Estimates for ideal, clean interfaces

Calculations on P63/mcm Ti5Si3 (10-10) on top of Pa-3 PdAs2 (110) with ML-predicted r2SCAN+rVV10 yield a work of separation W_sep of 3.3 J/m^2.
Calculations on Ta2B (101) covered by Fe (110) with ML-predicted r2SCAN+rVV10 (remark: this method has passed no lab check, and failed one on pairs that react) yield a work of separation W_sep of 4.8 J/m^2.